Predictions of a model fitted to DFT for real and hypothetical materials

[ML-PBEsol] Co3Ta2Si (space group P6_3/mmc): resistivity at 300 K = 68 μΩ cm
[ML-PBEsol] CuSc4C2 (space group Cmcm): resistivity at 300 K = 81 μΩ cm
[ML-PBEsol] Cu2Ga2Mn3Sr (space group P6/mmm): resistivity at 300 K = 51 μΩ cm
[ML-r2SCAN] La3Se4 (space group I-43d): resistivity at 300 K = 313 μΩ cm
[ML-r2SCAN] PtPdSrSi2 (space group I-4m2): resistivity at 300 K = 24.4 μΩ cm
[ML-r2SCAN] Ir3CaB2 (space group P6/mmm): resistivity at 300 K = 13.8 μΩ cm
[ML-r2SCAN] Hg3Ba5 (space group P6_3/mcm): resistivity at 300 K = 179 μΩ cm
[ML-PBEsol + SOC] Ru4Ta3Sc (space group Pmmm): resistivity at 300 K = 35.6 μΩ cm
[ML-PBEsol + SOC] Pd5InSi (space group P4/mmm): resistivity at 300 K = 8.6 μΩ cm
[ML-r2SCAN] Al3Mg3Th4C3O9 (space group P3m1): resistivity at 300 K = 51 μΩ cm
[ML-r2SCAN] GaPt6La2 (space group C2/m): resistivity at 300 K = 31.1 μΩ cm
[ML-PBEsol] CoBaSi (space group P4/nmm): resistivity at 300 K = 29.3 μΩ cm
[ML-PBEsol] ScTi2Ni4Ru5 (space group P-3m1): resistivity at 300 K = 43.0 μΩ cm
[ML-r2SCAN] Zn3PtSr4 (space group P-6m2): resistivity at 300 K = 32.6 μΩ cm
[ML-r2SCAN] IrMg3N (space group Cmcm): resistivity at 300 K = 23.3 μΩ cm
[ML-r2SCAN] Hf3O (space group Cmmm): resistivity at 300 K = 24.0 μΩ cm
[ML-r2SCAN] Sn3Nb10Hf9O17 (space group P-6m2): resistivity at 300 K = 40.7 μΩ cm
[ML-r2SCAN] Zn3Au2Mg3 (space group Cmcm): resistivity at 300 K = 12.9 μΩ cm
[ML-r2SCAN] TlCu2Sc (space group Fm-3m): resistivity at 300 K = 16.2 μΩ cm
[ML-r2SCAN] Co7Ga4Ge5 (space group P4/mmm): resistivity at 300 K = 20.0 μΩ cm
[ML-PBEsol] ScNi6SnP3 (space group P-6): resistivity at 300 K = 53 μΩ cm
[ML-PBEsol + SOC] SnCo2Li (space group Fm-3m): resistivity at 300 K = 12.7 μΩ cm
[ML-r2SCAN] Ga2W7Ni9 (space group P6/mmm): resistivity at 300 K = 49 μΩ cm
[ML-r2SCAN] Al2Nb3Zr8N8 (space group P6_3mc): resistivity at 300 K = 72 μΩ cm